Approximate values from a learned model

Calculations on Ti5TaCo4 (No. 123) with ML-r²SCAN yield a spontaneous magnetization of 0.282 T.